Estimated by a model fitted to DFT

- MoSi2 (110)/Ag (001) interface: ML-predicted r²SCAN+rVV10 (remark: this method has passed no lab check, and failed one on pairs that react) work of separation W_sep 2.23 J/m²
- bcc Mo (111)/L12 VRh3 (100) interface: ML-predicted r²SCAN+rVV10 work of separation W_sep 4.97 J/m²
- Fm-3m SrS(100) on Cmmm CdUO4(010): ML-predicted r²SCAN+rVV10 work of separation W_sep 0.6 J/m²
- fcc Al (100)/tetragonal LiOH (001) interface: ML-predicted r²SCAN+rVV10 (remark: this method failed a lab check: work of separation) work of separation W_sep 0.21 J/m²